Rough figures, taken from calculations and perturbed at random

approximate HSE06 predicts that the H_i defect directly beside Sr at a site normally held by Zr in monoclinic ZrO2 in P21/c (remark: the host may rearrange around Sr_Zr–H_i(+1)) has a ε(+1/-1) measured down from the conduction band edge of 4.05 eV.
approximate HSE06 gives one Ti atom in place of a host Al atom directly beside a single Zr atom replacing Al in corundum (Al2O3) a depth of the +2/+1 level below the CBM of 4.96 eV.
approximate HSE06 predicts that the B-on-C substitution as a nearest neighbour of substitutional Al on the Si site in 3C-SiC has a 0/-1 level below the conduction band minimum of 0.96 eV.
approximate HSE06 gives the nearest-neighbour pair of the Lu-on-Hf substitution and substitutional Lu on the Hf site in monoclinic HfO2 in P21/c (remark: the host may rearrange around Lu_Hf–Lu_Hf(0)) a 0/-2 level below the conduction band minimum of 4.58 eV.
approximate HSE06 gives Al at a Si site beside an Al atom occupying a Si site in β-Si3N4 a transition level below conduction band (-1/-2) of 4.31 eV.
approximate HSE06 gives a nearest-neighbor pair of F substituting for O and an Al_Sc substitution in cubic Sc2O3 in Ia-3 a E_C − ε(0/-1) of 0.18 eV.